Estimates from a network trained on simulations

Task: estimate the ML-PBEsol + SOC result for Os2Ni [P6_3/mmc].
Answer: bulk resistivity at room temperature 26.9 μΩ·cm